Surrogate-model predictions for real and hypothetical materials

ML-r2SCAN+U run on Pt2VO6 (#10) (remark: without LO-TO splitting) finished: highest-frequency Γ mode without LO–TO splitting = 737 cm-1
ML-r²SCAN run on Mn3FeSn4F24 (Ima2) (remark: without LO-TO splitting) finished: highest-frequency Γ mode without LO–TO splitting = 652 cm-1